Estimated by a model fitted to DFT

crystal  method  remark  result
bixbyite-structured Sc2O3 (110)–CoAl (110) interface  ML-estimated r2SCAN+rVV10  this method failed a lab check: a work of adhesion's change between two substrates  separation work 1.16 J m-2
trigonal Ni2In3 (0001) grown on bct In (101)  ML-estimated r2SCAN+rVV10  -  ideal work of separation (W_sep) 1.62 J m-2
hexagonal V2AlC (0001) grown on tetragonal Nb5Si3 (110)  ML-estimated r2SCAN+rVV10  -  ideal work of separation (W_sep) 4.92 J m-2
cubic V3Sb (100) grown on hexagonal Yb3Si5 (10-11)  ML-estimated r2SCAN+rVV10  -  ideal work of separation (W_sep) 2.85 J m-2
tetragonal Pd4Se (110) grown on tetragonal YSi2 (101)  ML-estimated r2SCAN+rVV10  -  ideal work of separation (W_sep) 3.88 J m-2
orthorhombic Pd2B (010) grown on scheelite HfGeO4 (001)  ML-estimated r2SCAN+rVV10  this method failed a lab check: work of separation  ideal work of separation (W_sep) 0.91 J m-2
tetragonal Mo2N (100) grown on orthorhombic Pd3Te2 (110)  ML-estimated r2SCAN+rVV10  -  ideal work of separation (W_sep) 2.48 J m-2
wurtzite-stannite Cu2MgSiS4 (010) grown on cubic CaO (100)  ML-estimated r2SCAN+rVV10  -  ideal work of separation (W_sep) 0.41 J m-2
FeSi-structured RhSi (110)–TiAl (101) interface  ML-estimated r2SCAN+rVV10  this method has passed no lab check, and failed one on pairs that react  separation work 3.26 J m-2
hexagonal Ti (10-10) grown on cubic ZrRh3 (100)  ML-estimated r2SCAN+rVV10  -  ideal work of separation (W_sep) 5.67 J m-2
hexagonal Co (0001) grown on cubic NiMnSb (100)  ML-estimated r2SCAN+rVV10  -  ideal work of separation (W_sep) 3.58 J m-2
cubic ScS (100) grown on cubic CsAu (110)  ML-estimated r2SCAN+rVV10  this method failed a lab check: work of separation  ideal work of separation (W_sep) 0.47 J m-2
tetragonal Ba2ZnN2 (110) grown on trigonal SrZn2P2 (0001)  ML-estimated r2SCAN+rVV10  -  ideal work of separation (W_sep) 1.27 J m-2
Pb(111) on B-ended MoB2(0001) (rhombohedral MoB2 structure)  ML-estimated r2SCAN+rVV10  this method has passed no lab check, and failed one on pairs that react  separation work 1.52 J m-2
Pm-3m HoRh(111) on Im-3m Li(100)  ML-estimated r2SCAN+rVV10  -  ideal work of separation (W_sep) 2.05 J m-2
α-Ti3AlC2 (0001) grown on zinc-blende AgI (111)A  ML-estimated r2SCAN+rVV10  this method failed a lab check: work of separation  ideal work of separation (W_sep) 1.99 J m-2